Q: What does ML-DFT (r2SCAN) give for the Sr-Al compound SrAl13 in P4/mbm?
A: The estimated band gap is 0.00 eV.

Q: What does ML-DFT (r2SCAN) give for Hg2SeTe3Zn2 in C2?
A: The estimated band gap is 0.51 eV.

Task: estimate the ML-DFT (r2SCAN) result for H6MgO6Pb2 in P21/c.
Answer: estimated band gap 3.69 eV

Q: What does ML-r2SCAN+rVV10 give for Rb2NaEuCl6 (rubidium sodium europium chloride) in Fm-3m?
A: The estimated band gap is 0.37 eV.